Output of a DFT surrogate for known or invented materials (not simulated directly)

Compound & Functional & Remark & Young's modulus E [GPa] \\
\hline
melt-quenched amorphous Zr$_{34.7}$O$_{56.8}$N$_{8.5}$ & ML-r²SCAN+rVV10 & a learned potential made the glass & 144 \\